Surrogate-model predictions for possibly hypothetical materials (not first-principles results):

With ML-DFT (r2SCAN), we obtain for CHfTa₄ [#139] a ΔHf of -0.3 eV atom⁻¹.